Estimates for ideal, clean interfaces

crystal  functional  remark  work of separation [J/m²]
rhombohedral RbErS2 (10-14) on a rhombohedral RbHoSe2 (10-14) substrate  ML-predicted r2SCAN+rVV10  -  0.96
hexagonal MgB2 (10-10) on an orthorhombic MgTe2O5 (010) substrate  ML-predicted r2SCAN+rVV10  this method failed a lab check: work of separation  1.58
Pm-3n Mo3Ge(111) on Cmcm Zr3AlN(010)  ML-predicted r2SCAN+rVV10  -  4.11
Pm-3m ThRh3(111) on Fm-3m Au(100)  ML-predicted r2SCAN+rVV10  -  3.05